Estimates, from a fitted model

# ML-estimated linear coefficient of thermal expansion [10⁻⁶ K⁻¹]; ML-estimated room-temperature thermal conductivity [W/(cm K)]; ML-estimated average volume per atom [Å³]
Ni4Y3Ge4: 12.9 0.11 16.91
Ba3Mo0.96S0.04NbO8.5: 13.3 0.011 15.44
N2F: 39.2 0.023 16.58
Tm3Ge2F13: 16.4 0.014 13.37
Ti3Si0.32Sn0.68C2 [P6_3/mmc]: 9.1 0.32 12.87
Ag6Al5 [C2/c]: 19.2 0.63 16.59
KS3 [I4/mcm]: 36.0 0.015 26.0
ZnK2O2: 21.2 0.025 17.80
Os6Cd6Ti3O26: 5.1 0.026 12.10
MnDy2Li2K2O7: 14.2 0.018 12.75
Zn4P2O9: 6.8 0.032 12.51
NiSr2N2 [I4/mmm]: 17.2 0.039 18.41
NiTi2O5: 9.2 0.039 10.81
Cr2K3I3Cl6: 31.6 0.0068 29.8
Ga0.21Fe1.79O3: 9.5 0.076 10.27
TbAs0.75P0.25: 10.4 0.049 24.2